{"compound": "InSbS3", "space_group": "P21/m", "system": "at 300 K", "method": "ML-r2SCAN+rVV10", "isotopically pure lattice thermal conductivity [W/(m K)]": 2.4}